These calculated values have been blurred a little, so none is exact

Task: estimate the approximate r2SCAN result for Cr migration by the interstitial mechanism in Si2N2O (Cmc21) (orthorhombic, charge +2, unpaired electrons: 4).
Answer: diffusion barrier (along [0 0 1]) 0.47 eV

Task: estimate the approximate HSE06 result for Nb on Hf's site next to Sn on Hf's site in monoclinic HfO2.
Answer: pair binding energy at total charge -3 0.01 eV

Q: What does approximate r2SCAN give for Mg_i in charge state +2 in BN (hexagonal)?
A: The migration enthalpy (within the (0 0 1) plane) is 0.78 eV.

Q: What does approximate HSE06 give for a N_O substitution in α-Al2O3 (remark: N_O(+4) may not be converged)?
A: The energy of the +4/+3 transition above the valence band top is 0.02 eV.

Q: What does approximate HSE06 give for a complex of C on the O sublattice and one Be atom in place of a host Ga atom at nearest-neighbour separation in β-Ga2O3 (remark: Be_Ga–C_O(+5) has rearranged away from the named sites; Be_Ga–C_O(+5) may not be converged)?
A: The +5/+3 level, VBM-referenced is 2.54 eV.

Task: estimate the approximate HSE06 result for an In vacancy beside Sn at an In site in InGaZnO4 (P2/m) (an ordered alloy) (remark: Sn_In–v_In(+2) can rearrange into a lower defect; the host may rearrange around Sn_In–v_In(+2); a lower state of Sn_In–v_In(+2) may be missing; the host may rearrange around v_In(0)).
Answer: binding energy with the Fermi level at the valence band's top 0.65 eV

Task: estimate the approximate HSE06 result for the C_S-C_S pair in bulk 2H-WS2.
Answer: binding energy for all-neutral constituents 1.12 eV

Task: estimate the approximate HSE06 result for the Al monovacancy immediately neighbouring Zn at a site normally held by Al in wurtzite AlN (P63mc) (remark: Zn_Al–v_Al(-4) may not be converged; Zn_Al–v_Al can rearrange into a lower defect; v_Al can rearrange into a lower defect).
Answer: binding energy (attraction positive) for Zn_Al(-1) + v_Al(-3) → Zn_Al–v_Al(-4) -1.54 eV

Q: What does approximate r2SCAN give for Hf in interstitial configuration with charge +4 in wurtzite GaN (remark: In r2SCAN a form with the displaced host atom further from the guest, or the host further rearranged, lies up to 0.2 eV below the lowest compact form)?
A: The hopping barrier for long-range diffusion (within the (0 0 1) plane) is 1.74 eV.

Task: estimate the approximate r2SCAN result for the +3 state of the interstitial Ga atom in rhombohedral YOF (remark: In r2SCAN a form with the displaced host atom further from the guest, or the host further rearranged, lies up to 0.4 eV below the lowest compact form; In r2SCAN the search met a form with two or more host atoms on other elements' sites, 2.1 eV under the path's top).
Answer: activation energy for migration (within the (0 0 1) plane) 2.07 eV

Q: What does approximate HSE06 give for interstitial H next to interstitial H in hafnon (HfSiO4)?
A: The energy gain upon H_i(-1) + H_i(+1) → H_i–H_i(0) is 2.1 eV.

Task: estimate the approximate r2SCAN result for the +3 state of the F_O-V_O pair in rutile SnO2 (remark: The guest and the vacancy have formal charges of one sign, so they may repel, and be kept together only by the definition).
Answer: migration energy (in all three dimensions) 1.42 eV

Q: What does approximate HSE06 give for the 1NN complex of Ge at a site normally held by Si with Cu at an interstitial site in alpha-quartz SiO2 (P3221)?
A: The fixed-charge binding energy (q = +1) is 0.26 eV.

Task: estimate the approximate HSE06 result for substitutional Be on the C site and S occupying one C site side by side in cubic diamond (C).
Answer: ε(0/-1) − E_V 5.21 eV

Task: estimate the approximate HSE06 result for the +1 state of H in interstitial configuration in Hf0.5Zr0.5O2 in hafnia's polar orthorhombic form, with Hf and Zr in alternate (001) planes.
Answer: migration enthalpy (within the (0 1 0) plane) 0.47 eV

Q: What does approximate HSE06 give for substitutional beryllium on the silicon sublattice paired with nitrogen substituting for carbon in 4H-SiC?
A: The complex binding energy, Be_Si(-2) + N_C(+1) → Be_Si–N_C(-1) is 1.85 eV.

Task: estimate the approximate HSE06 result for the C_O-C_O complex in bixbyite In2O3 (Ia-3) (remark: a level of C_O–C_O may be missing).
Answer: defect-pair binding energy for C_O(+2) + C_O(+2) + 2 e⁻ → C_O–C_O(+2) 4.71 eV

Q: What does approximate HSE06 give for P interstitial with charge -1 in bixbyite Sc2O3?
A: The migration energy (in all three dimensions) is 1.86 eV.

Task: estimate the approximate HSE06 result for a complex of B at a Si site and an extra, interstitial Si atom in silicon.
Answer: binding energy evaluated at the conduction band's bottom 0.81 eV

Q: What does approximate HSE06 give for the nearest-neighbour pair of the Sr monovacancy and the Sc_Ti substitutional defect in tetragonal SrTiO3 (I4/mcm) (remark: sensitive to the host's soft mode; the perfect host can distort, which the reference lacks)?
A: The binding energy associated with Sc_Ti(-1) + v_Sr(-2) → Sc_Ti–v_Sr(-3) is 0.05 eV.

Q: What does approximate HSE06 give for vacancy-assisted S on O sites (with V_O) carrying total charge +2 in garnet Y3Al5O12?
A: The migration barrier (in all three dimensions) is 2.48 eV.

Task: estimate the approximate HSE06 result for the F_O-N_O pair in quartz-type GeO2 (remark: F_O–N_O(0) has rearranged away from the named sites; at or just beyond a band edge in HSE06).
Answer: thermodynamic 0/-2 level above the valence band 6 eV

Q: What does approximate HSE06 give for a complex of a vacancy on the Ca site and the Ca vacancy in fluorite CaF2 (remark: v_Ca–v_Ca(-3) may not be converged; v_Ca–v_Ca(-4) may not be converged)?
A: The -3/-4 ionization level above the VBM is 3.75 eV.

Q: What does approximate HSE06 give for the first-neighbour pair formed by the Ga monovacancy and In substituting for Ga in zinc-blende GaAs (F-43m) (remark: In_Ga–v_Ga can rearrange into a lower defect; v_Ga can rearrange into a lower defect)?
A: The binding energy (attraction positive) for In_Ga(0) + v_Ga(0) → In_Ga–v_Ga(0) is -0.24 eV.